README: all listed values are machine-learned estimates of what the stated method would give and should not be cited as calculations or measurements. Some random noise has been added.

The ML-predicted DFT-HSE06 data give the pair binding energy (energy cost of separating the pair) for neutral defects for a C–Cl defect pair (CO–ClO) in cubic scandium(III) oxide as 3.0 eV.
Based on ML-predicted DFT-HSE06, the binding energy E_b for neutral defects (positive = bound) for an As-for-O substitution paired with a H-for-O substitution in HfO2 (#29) is estimated at 0.4 eV.
Within ML-predicted DFT-HSE06, the binding energy of the complex for neutral defects (positive if bound) for the complex formed by a Br substitutional on S and the B interstitial (Br$_{\mathrm{S}}$–B$_{\mathrm{i}}$) in 2H-WS$_2$ (No. 194) comes to 0.93 eV.
If ML-predicted DFT-HSE06 is used for P on O's site next to interstitial W in anatase TiO2 (I41/amd), the resulting pair binding energy (neutral defects, isolated defects minus complex) is 3.03 eV.
ML-predicted DFT-HSE06 binding energy (positive if they attract) (between neutral defects) for the complex formed by a boron atom occupying a titanium lattice site and a bismuth atom occupying an oxygen lattice site in anatase TiO2 (I41/amd, tetragonal): 3.2 eV.
Using ML-predicted DFT-HSE06, we find that the association energy for neutral pair from neutral constituents (positive means attraction) for Br on N's site next to Sb on Si's site in beta-Si3N4 (P63/m) is 4.28 eV.
Within the ML-predicted DFT-HSE06 approximation, the pairing energy for neutral pair from neutral constituents (energy released on pairing) for Pt_i–Si_Se in 2H-tungsten diselenide takes the value about 2.3 eV.
Here the binding energy (positive if they attract) (between neutral defects) for O on F's site next to interstitial Mo in CaF2 (Fm-3m) is given by ML-predicted DFT-HSE06 as 6.8 eV.
Entry for chlorine on the oxygen site complexed with selenium on the oxygen site in hafnon (HfSiO₄): ML-predicted DFT-HSE06 binding energy (positive if they attract) (between neutral defects) = 0.0 eV.
The predicted binding energy (positive if they attract) (between neutral defects) for the Ti–Au complex (Tiᵢ–Au_Be) in wurtzite beryllium oxide, using ML-predicted DFT-HSE06, is 7.5 eV.
For the binding energy for neutral pair from neutral constituents (energy released on pairing) for the (Ni<sub>i</sub> + Fe<sub>i</sub>) complex in zinc-blende indium phosphide, the ML-predicted DFT-HSE06 value is 1.3 eV.
ML-predicted DFT-HSE06 predicts the binding energy (positive if they attract) (between neutral defects) for an oxygen monovacancy complexed with the chromium interstitial in α-quartz GeO2 (P3121) to be about 2.71 eV.
